According to ML-DFT-r2SCAN, CuNi6Sb (Fmm2, no. 42) has a reflectivity at 450 nm of 52.9 %.
At the ML-DFT-r2SCAN level, ClCs2I3Sn (Immm, no. 71) shows an E_g (r2SCAN, no SOC) of 1.14 eV.